Predictions of a model fitted to DFT.

Compound, Symmetry, Case, Functional, Remark, Result
PrCu4Al8, I4/mmm, "neutral Cu vacancy, Cu-rich", ML-r2SCAN, -, formation enthalpy 0.94 eV
YbCaN, F-43m, -, ML-vdW-DF-cx, -, estimated bandgap energy 0.00 eV
Pm-3m KMnF3(111) on Fm-3m SnF3(111), -, -, ML-r²SCAN+rVV10 with HSE06 band edges, -, Ev(film) - Ev(substrate) 0.55 eV
MgSc2Zn3SiSn5, P-3m1, -, ML-r2SCAN, -, ωp 4.45 eV
"AlxGa1−xSb (x = 0.5)/AlAs1−xSbx (x = 0.75) heterojunction, coherently strained to (001)-oriented AlSb", -, -, ML-HSE06 + SOC, this method failed a lab check, Ev(first layer) - Ev(second layer) 0.27 eV
"InxAl1−xAs (x = 0.125)/GaAs1−xPx (x = 0.6875) heterojunction, coherently strained to (001)-oriented In0.5625Ga0.4375P", -, -, ML-HSE06 + SOC, this method failed a lab check, Ev(first layer) - Ev(second layer) -0.31 eV
Fm-3m Rh(111) on Fm-3m TiN(100), -, -, ML-r²SCAN+rVV10, this method failed a lab check, work of separation 2.91 J m-2
rhombohedral Al2Ni7Sc3 (11-20), R-3m, -, ML-r2SCAN, -, surface energy σ 2.00 J m-2
RbMn2AsO6, P21/m, -, ML-HSE06, -, estimated bandgap energy 2.89 eV
orthorhombic Au3Rh2AgFe2O8, Pmm2, -, ML-r²SCAN+U, -, electron effective mass 1.59 m_e
a-Ge0.59Hf0.25Nb0.16O2.08, -, -, ML-r²SCAN+rVV10, a learned potential made the glass, material density 5.11 g/cm^3
monoclinic C10H13N3O7, P2_1, -, ML-HSE06, -, ion-clamped dielectric constant 2.62
Bi2SrCl8, C2/m, -, ML-r²SCAN+U+rVV10, -, hole effective mass 2.23 m_e
tetragonal Ru5AgCu7Co4Mn, P4/mmm, -, ML-r2SCAN, -, G-modulus 74 GPa
a-Fe14Se57Te29, -, -, ML-r²SCAN+rVV10, a learned potential made the glass, formation energy -0.05 eV atom⁻¹
Y7AlO12, P-1, "Al and Y on each other's sites, charge: 0", ML-r2SCAN, -, swap energy ΔE_swap for two nearby atoms 2.00 eV